ML-DFT (r2SCAN) gives Ta2Te5 (Cm, No. 8) a ZPE of 22.6 meV per atom.
ML-DFT (r2SCAN) gives Zn3Hf4In2 (C2/m) a λ × ρ0 of 22.4 ×10⁻¹⁶ Ω m².